# Learned estimates of DFT results for materials that may not exist (not calculations)

## Nb2KrF12 [C2/m], fluorine vacancy defect
ML-r²SCAN+rVV10 with HSE06 band edges results
remark: further charges may be stable
acceptor ionization energy (0/1-): 4.9 eV